Approximate values from a learned model for materials that may not exist (not calculations):

Ba₃NbAs₃O (Pnma) by ML-r²SCAN+rVV10 → bulk modulus B 39 GPa